Surrogate-model predictions

[estimated r2SCAN+rVV10] Ibam Ti6Ge5(010) on Fd-3m ZrMo2(110): W_sep = 4.69 J/m2
[estimated r2SCAN+rVV10] TiSi (210) [Pnma]/WC (11-20) [P-6m2] stack: W_sep = 4.03 J/m2
[estimated r2SCAN+rVV10] ZnSe (110) [F-43m]/In6S7 (100) [P21/m] stack: W_sep = 0.6 J/m2
[estimated r2SCAN+rVV10] Cd (0001) [P63/mmc]/ZrSiSe (001) [P4/nmm] stack: W_sep = 0.52 J/m2
[estimated r2SCAN+rVV10] Pb2ZrTiO6 (100) [I4mm] [perovskite (110)]/PbF4 (001) [I4/mmm] stack: W_sep = 1.22 J/m2
[estimated r2SCAN+rVV10] P4132 Ta3Al2C(100) on P4/nmm HfSiS(001): W_sep = 1.6 J/m2
[estimated r2SCAN+rVV10] Ta (100) [Im-3m]/BN (0001) [P63/mmc] stack (remark: this method failed a lab check: work of separation): W_sep = 0.77 J/m2
[estimated r2SCAN+rVV10] Pd2B (101) [Pnnm]/Ta4AlC3 (0001) [P63/mmc] stack: W_sep = 4.45 J/m2
[estimated r2SCAN+rVV10] LaNi2 (100) [Fd-3m]/ZrRu (100) [Pm-3m] stack: W_sep = 3.53 J/m2
[estimated r2SCAN+rVV10] Pa (110) [I4/mmm]/ScTe (10-10) [P63/mmc] stack: W_sep = 1.64 J/m2
[estimated r2SCAN+rVV10] Cmcm ScGe2(021) on I4/mmm Cs2HgO2(101) (remark: this method failed a lab check: work of separation): W_sep = 0.39 J/m2
[estimated r2SCAN+rVV10] Cr2AlC (0001) [P63/mmc]/Ti6Ge5 (110) [Ibam] stack: W_sep = 4.68 J/m2
[estimated r2SCAN+rVV10] Nb3B2 (100) [P4/mbm]/BaAg2 (011) [Imma] stack: W_sep = 2 J/m2
[estimated r2SCAN+rVV10] VH2 (110) [Fm-3m]/ThRh3 (110) [Pm-3m] stack: W_sep = 4.34 J/m2
[estimated r2SCAN+rVV10] I4/mmm NbGa3(101) on P-3m1 Mg3Sb2(0001) (remark: this method failed a lab check: work of separation): W_sep = 1.52 J/m2
[estimated r2SCAN+rVV10] V2GaC (10-10) [P63/mmc]/Mo (110) [Im-3m] stack: W_sep = 2.89 J/m2
[estimated r2SCAN+rVV10] Sc2C (0001) [P-3m1]/RhSi (111) [P213] stack: W_sep = 3.97 J/m2
[estimated r2SCAN+rVV10] Hf3AlN (010) [Cmcm]/ZrRu (110) [Pm-3m] stack: W_sep = 4.74 J/m2
[estimated r2SCAN+rVV10] YGe3 (001) [Cmcm]/RuO2 (101) [P42/mnm] stack: W_sep = 2.18 J/m2
[estimated r2SCAN+rVV10] Ti2AlC (0001) [P63/mmc]/TaAs2 (20-1) [C2/m] stack: W_sep = 4.35 J/m2
[estimated r2SCAN+rVV10] SrZnF4 (001) [I41/a]/NaCl (100) [Fm-3m] stack: W_sep = 0.69 J/m2
[estimated r2SCAN+rVV10] InTaO4 (110) [P2/c]/Cs2PtC2 (10-10) [P-3m1] stack: W_sep = 0.89 J/m2
[estimated r2SCAN+rVV10] LaPb3 (110) [Pm-3m]/KH (110) [Fm-3m] stack (remark: this method failed a lab check: work of separation): W_sep = 0.6 J/m2
[estimated r2SCAN+rVV10] AuSn (10-10) [P63/mmc]/NaInS2 (10-14) [R-3m] stack (remark: this method failed a lab check: work of separation): W_sep = 0.48 J/m2